ML-r²SCAN predicts that K2CeUO6 (space group Fm-3m) (at 300 K) has a lattice thermal conductivity of 4 W/(m K).
ML-HSE06 predicts that a silver-on-tin substitution in HfNiSn (space group F-43m) (remark: further charges may be stable) has a transition level below conduction band (+1/0) of 0.4 eV.
ML-r²SCAN predicts that ZrZnCu (space group P-6m2) has a colour CIELAB (L*) of 84.
ML-r²SCAN gives SrRu2InO6 (space group R3) a transverse sound speed of 3.0 km/s.
ML-r²SCAN predicts that CaZn5N4 (space group P4/mcc) has a mean phonon frequency of 282 cm-1.
ML-r²SCAN + SOC predicts that Ba2Cu2O5 (space group Pna21) has a r2SCAN gap with the coupling of 1.3 eV.
ML-r²SCAN+rVV10 with HSE06 band edges gives I4/mmm Sr2TiO4(001) on Pnma LaYO3(110) a conduction offset (film less substrate) of -2.7 eV.
ML-r²SCAN gives Nb12RhK3 (space group Pmmm) a width of hyperbolic range of 0.00 eV.